TiRb$_2$O$_3$ (Cmce) by ML-r2SCAN+U and HSE06 -> highest polar longitudinal frequency 888 cm-1